Output of a DFT surrogate for known or invented materials (not calculations).

crystal, symmetry, system, functional, result
Ti9O2N4, "P-3c1, #165", -, ML-DFT-r2SCAN, E_form -1.9 eV atom⁻¹
CsCl-type ScAu, -, "neutral Au vacancy, Au-rich", ML-DFT-r2SCAN, ΔEf 2.0 eV